According to ML-r2SCAN+rVV10 with HSE06 band edges, cubic K2SiF6(111)/W2O5(100) [P21] has a barrier height for holes going from K2SiF6 to W2O5 of -3.6 eV.
According to ML-r2SCAN+rVV10 with HSE06 band edges, cubic AgCl(100)/tetragonal MgH2(110) has a barrier height for holes going from AgCl to MgH2 of 0.8 eV.
According to ML-r2SCAN+rVV10 with HSE06 band edges, cubic SrSe(100)/rhombohedral RbHoS2(0001) (remark: 4f levels left out) has a barrier height for holes going from SrSe to RbHoS2 of -2.5 eV.
According to ML-r2SCAN+rVV10 with HSE06 band edges, β-BaB2O4(11-20)/trigonal La2O3(0001) has a barrier height for holes going from BaB2O4 to La2O3 of -1.2 eV.
According to ML-r2SCAN+rVV10 with HSE06 band edges, tetragonal HfO2(101)/trigonal MgBr2(0001) has a barrier height for holes going from HfO2 to MgBr2 of 0.0 eV.
According to ML-r2SCAN+rVV10 with HSE06 band edges, orthorhombic BiInO3(010)/foordite SnNb2O6(100) has a barrier height for holes going from BiInO3 to SnNb2O6 of -1.3 eV.
At the ML-r2SCAN+rVV10 with HSE06 band edges level, cubic CdTe(110)/monoclinic LuTaO4(010) shows a barrier height for holes going from CdTe to LuTaO4 of 3.2 eV.
According to ML-r2SCAN+rVV10 with HSE06 band edges, SiO2(001) [I-42d]/orthorhombic Mg2SiO4(010) has a barrier height for holes going from SiO2 to Mg2SiO4 of -0.9 eV.
At the ML-r2SCAN+rVV10 with HSE06 band edges level, cubic Mg2Ge(110)/monoclinic PrNbO4(110), fit 2 (remark: 4f levels left out) shows a barrier height for holes going from Mg2Ge to PrNbO4 of 4.3 eV.
According to ML-r2SCAN+rVV10 with HSE06 band edges, zinc-blende ZnTe(110)/monoclinic ScAl3N4(010) [wurtzite (11-20)] has a barrier height for holes going from ZnTe to ScAl3N4 of 1.5 eV.
At the ML-r2SCAN+rVV10 with HSE06 band edges level, P-62m SrAs(10-10) on Fd-3m Si(100) shows a barrier height for holes going from SrAs to Si of 0.0 eV.
According to ML-r2SCAN+rVV10 with HSE06 band edges, hexagonal InN(10-10)/hexagonal MoS2(0001) has a barrier height for holes going from InN to MoS2 of -0.1 eV.
At the ML-r2SCAN+rVV10 with HSE06 band edges level, SiO2(101) [I-42d]/monoclinic BiO2(11-1) shows a barrier height for holes going from SiO2 to BiO2 of -1.6 eV.
According to ML-r2SCAN+rVV10 with HSE06 band edges, cubic InP(100)/hexagonal ZnS(0001)A [4H polytype] has a barrier height for holes going from InP to ZnS of 0.7 eV.
At the ML-r2SCAN+rVV10 with HSE06 band edges level, cubic BAs(110)/monoclinic HfSe3(001) shows a barrier height for holes going from BAs to HfSe3 of 0.2 eV.
According to ML-r2SCAN+rVV10 with HSE06 band edges, tetragonal LaOBr(001)/cubic SrTiO3(110) has a barrier height for holes going from LaOBr to SrTiO3 of -0.5 eV.
At the ML-r2SCAN+rVV10 with HSE06 band edges level, cubic Si(110)/cubic SiC2N4(110) shows a barrier height for holes going from Si to SiC2N4 of 2.2 eV.
At the ML-r2SCAN+rVV10 with HSE06 band edges level, I4/mmm Bi2O2Se(101) on Fd-3m C(111) shows a barrier height for holes going from Bi2O2Se to C of 0.9 eV.
At the ML-r2SCAN+rVV10 with HSE06 band edges level, rhombohedral Ga2O3(01-12)/tetragonal LiOH(001) shows a barrier height for holes going from Ga2O3 to LiOH of 1.1 eV.
At the ML-r2SCAN+rVV10 with HSE06 band edges level, hexagonal Si3N4(10-10)/matlockite-type PbBrF(001) shows a barrier height for holes going from Si3N4 to PbBrF of 0.4 eV.
At the ML-r2SCAN+rVV10 with HSE06 band edges level, zircon-type ZrSiO4(110)/orthorhombic Ca2SiO4(100) shows a barrier height for holes going from ZrSiO4 to Ca2SiO4 of -1.7 eV.
According to ML-r2SCAN+rVV10 with HSE06 band edges, monoclinic Lu2WO6(001)/cubic CdTe(110), fit 2 has a barrier height for holes going from Lu2WO6 to CdTe of -2.9 eV.
According to ML-r2SCAN+rVV10 with HSE06 band edges, orthorhombic P(010)/cubic HfO2(110) has a barrier height for holes going from P to HfO2 of 1.9 eV.
According to ML-r2SCAN+rVV10 with HSE06 band edges, monoclinic BiVO4(010)/cubic InP(100) has a barrier height for holes going from BiVO4 to InP of -2.2 eV.